Surrogate-model predictions

| compound | theory | remark | work of separation [J m-2] |
|---|---|---|---|
| Cmcm SnSe(111) on Fm-3m SrO(100) | surrogate r²SCAN+rVV10 | - | 0.67 |
| Rb2S (111) on a Si (100) substrate | surrogate r²SCAN+rVV10 | - | 0.63 |
| ZrN (100) on a Cu6Sn5 (001) substrate | surrogate r²SCAN+rVV10 | - | 1.74 |
| Ti2N (110) on a Tm (10-10) substrate | surrogate r²SCAN+rVV10 | - | 2.91 |
| monazite-type LaPO4 (001) covered by Y (0001) | surrogate r²SCAN+rVV10 | this method failed a lab check: a work of adhesion's change between two substrates | 1.42 |
| ScB2 (10-11) on a Hf (0001) substrate | surrogate r²SCAN+rVV10 | - | 3.81 |
| V2AlC (0001) on an Ag3PS4 (010) substrate | surrogate r²SCAN+rVV10 | this method failed a lab check: work of separation | 2.93 |
| Ba2ZnSb2 (011) on a hexagonal MoS2 (0001) substrate | surrogate r²SCAN+rVV10 | - | 0.38 |
| Ti2AlN (0001) on a MgPd (111) substrate | surrogate r²SCAN+rVV10 | - | 3.66 |
| V (110) on an AgInS2 (101) substrate | surrogate r²SCAN+rVV10 | this method failed a lab check: work of separation | 3.13 |
| I4/mmm WSi2(110) on R-3m NaInS2(10-14) | surrogate r²SCAN+rVV10 | this method failed a lab check: work of separation | 0.99 |
| R-3m CdCN2(11-20) on Pm-3m CsPbCl3(110) | surrogate r²SCAN+rVV10 | - | 0.41 |